Machine-learning estimates, not calculations

P21/m NbSe3(10-1) on Cmcm TiSi2(021) by ML-predicted r2SCAN+rVV10 → W_sep 0.68 J m⁻²
hexagonal MoC (10-10) covered by tetragonal PdHg (101) by ML-predicted r2SCAN+rVV10 → W_sep 2.59 J m⁻²
hexagonal PtSb (10-11) covered by hexagonal Re (10-10) by ML-predicted r2SCAN+rVV10 → W_sep 3.19 J m⁻²
rhombohedral NaInSe2 (10-11) covered by hexagonal Cr2AlC (0001) by ML-predicted r2SCAN+rVV10 (remark: this method failed a lab check: work of separation) → W_sep 2.28 J m⁻²
rhombohedral SrSn2As2 (0001) covered by hexagonal NiAs (10-10) by ML-predicted r2SCAN+rVV10 → W_sep 0.7 J m⁻²
TaSi2 (0001) covered by Pt3Sn (111) by ML-predicted r2SCAN+rVV10 (remark: this method has passed no lab check, and failed one on pairs that react) → W_sep 3.86 J m⁻²
cubic C (111) covered by cubic YH2 (111) by ML-predicted r2SCAN+rVV10 (remark: this method failed a lab check: work of separation) → W_sep 4.25 J m⁻²
rhombohedral Sb2Te3 (0001) covered by trigonal MgI2 (01-11) by ML-predicted r2SCAN+rVV10 → W_sep 0.21 J m⁻²